At the ML-r2SCAN meta-GGA level, Zr5Ti6Zn9Au2 (Immm) shows a ħω_p of 1.8 eV.